ML-HSE06 + spin-orbit coupling predicts that the InAs/GaAsSb (Sb fraction 0.4375) heterojunction (substrate: GaSb(001)) (remark: this method failed a lab check) has a conduction band offset (GaAs$_{0.5625}$Sb$_{0.4375}$ relative to InAs) of 0.4 eV.